Predictions of a model fitted to DFT for possibly hypothetical materials (not simulated directly)

We ran ML-r2SCAN+U on a neutral missing O atom (v(O)) in Ca3Nb15O55S3Te3 (space group P-1) (O-rich conditions) and found that its formation enthalpy is 1.29 eV.